According to ML-r²SCAN, Al(SO<sub>4</sub>)F [C2/c] has an ε<sub>∞</sub> of 2.4.
According to ML-PBEsol+U, BeScAlO<sub>4</sub> [Pnma] has an ε<sub>∞</sub> of 3.7.
At the ML-r²SCAN level, Pb2HgCdSe4 [I-42m] shows an ε<sub>elec</sub> from r2SCAN of 11.
At the ML-r²SCAN level, CrAsTe [Pca2<sub>1</sub>] shows an ε<sub>∞</sub> of 17.
At the ML-r²SCAN and r²SCAN+rVV10 level, K3BiSb6Se12 [P-3] shows an ε<sub>∞</sub> of 9.
At the ML-r²SCAN level, Sr<sub>6</sub>N<sub>3</sub>I<sub>2</sub>Br [P-3m1] shows an ε<sub>elec</sub> from r2SCAN of 4.8.
At the ML-r²SCAN+U and HSE06 level, Mg2NiSe3O [C2/c] shows an ε<sub>∞</sub> of 10.
According to ML-r²SCAN, Ba<sub>8</sub>Sr<sub>23</sub>RuO<sub>32</sub> [Pmmm] has an ε<sub>elec</sub> from r2SCAN of 3.8.
According to ML-r²SCAN, BaSbAsO<sub>6</sub> [P-31c] has an ε<sub>∞</sub> of 3.3.
According to ML-HSE06, RbCaF3 [Pnma] has an ε<sub>∞</sub> of 2.0.
According to ML-r²SCAN, Ba7Ca4Mn10Tl7O40 [R-3m] has an ε<sub>elec</sub> from r2SCAN of 6.3.
According to ML-r²SCAN, Ba2SbO2SBr [P21/m] has an ε<sub>elec</sub> from r2SCAN of 4.0.
According to ML-r²SCAN and HSE06, W7Sb8Se14 [P3] has an ε<sub>∞</sub> of 12.
According to ML-r²SCAN and r²SCAN+rVV10, SiGeAs<sub>2</sub>S<sub>7</sub> [Cc] has an ε<sub>∞</sub> of 5.1.
At the ML-HSE06 level, YNbO<sub>4</sub> (yttrium niobate) [P2/c] shows an ε<sub>∞</sub> of 4.3.
At the ML-PBEsol+U level, InPS3 [P-31m] shows an ε<sub>∞</sub> of 6.9.